Crystal; Space group; Theory; Electronic density of states N(EF) with SO coupling [per eV per atom]
cubic Ba₄Pd₃Cu; Im-3m; ML-r2SCAN meta-GGA; 0.438